Calculated results with some random noise added

baddeleyite-type HfO2, Mg at a site normally held by Hf in the first coordination shell of F at an interstitial site by approximate HSE06 (remark: Mg_Hf–F_i(-1) can rearrange into a lower defect; Mg_Hf–F_i can rearrange into a lower defect; F_i can rearrange into a lower defect) -> binding energy (positive if they attract) (Mg_Hf(0) + F_i(-1) → Mg_Hf–F_i(-1)) 1.44 eV
monoclinic Ga2O3, Ge_Ga-Mg_Ga complex by approximate HSE06 -> ε(+1/0) referenced to the valence band edge 0.84 eV
wurtzite GaN, extra F atom between lattice sites with substitutional O on the N site as its nearest neighbour by approximate HSE06 (remark: O_N–F_i(+2) can rearrange into a lower defect; F_i can rearrange into a lower defect) -> Fermi-level-dependent binding energy at the valence band's top -0.34 eV
corundum (Al2O3), C_O-Ca_Al pair by approximate HSE06 -> binding energy associated with C_O(0) + Ca_Al(-1) → C_O–Ca_Al(-1) 0 eV
c-Si, single Au atom replacing Si immediately neighbouring the Sn_Si substitutional defect by approximate HSE06 -> energy gain upon Au_Si(-1) + Sn_Si(0) → Au_Si–Sn_Si(-1) 0.12 eV
SiC in F-43m, +2 state of Ca interstitial, 3C by approximate r2SCAN -> diffusion barrier (in all three dimensions) 1.64 eV